The following values are all machine-learning estimates of the named functional's results, rather than calculations or measurements. Some random noise has been added.

Checked the ML-r2SCAN relaxed separation work for the Al (001)/TiSi2 (001) (C49 type) interface after the addition of boron at an areal density of 9.5 nm^-2 (remark: not checked against measurements) and got about 2.0 J/m2.
The entry for an interstitial carbon atom at the Zr5Si3 (Mn5Si3 type)/Ge (110) interface (remark: an idealized interface) records the ML-r2SCAN minimum segregation energy (interface minus semiconductor interior, at the most favourable site) as -2.54 eV.
The ML-r2SCAN data give the interfacial work of separation for TiN (001) on Al-terminated 211 MAX-type Ti2AlC (0001) with 9.3 atoms of carbon per square nanometre trapped beneath the film (remark: not checked against measurements) as 0.1 J/m2.
Density functional theory with ML-HSE06 puts the binding energy Eb for neutral pair from neutral constituents (positive if bound) for an interstitial Fe atom complexed with Si-site Ba in zinc blende SiGe (alloy with ordered site occupancy) at 2.0 eV.
When the H-Cl pair (H_O–Cl_i) in θ-Al2O3 (C2/m) is treated with ML-HSE06, the E_b for neutral defects (> 0 is attractive) is 3.8 eV.
Here the E_bind (neutral pair from neutral constituents, positive = bound) for Cr on Si's site next to interstitial Ru in zinc-blende SiGe (F-43m, an ordered alloy) is given by ML-HSE06 as 1.9 eV.
In this work, the relaxed separation work for the Cu3Au (111)/Al-terminated 211 MAX-type Ti2AlN (0001) boundary decorated with an amount of boron equivalent to 0.12 ML (remark: not checked against measurements) at the ML-r2SCAN level is 2.5 J/m2.
System: Ba on Ge's site next to Co on Ge's site in diamond-cubic Ge (Fd-3m); functional: ML-HSE06; binding energy (positive if they attract) (between neutral defects): 1.7 eV.
Turning to a substitutional Si impurity at the Zn site neighboring F at an interstitial site in zincblende zinc selenide (No. 216), the ML-HSE06 binding energy of the complex (positive = bound) for neutral defects amounts to 2.96 eV.
Result for an extra chlorine atom between lattice sites in the interfacial region of a-La0.9Ga0.1O1.5/SiGe (001) (remark: an idealized interface; a learned potential made the glass), ML-r2SCAN level, dopant segregation energy (best interface site relative to the semiconductor interior, negative if the interface is preferred): about -3.7 eV.
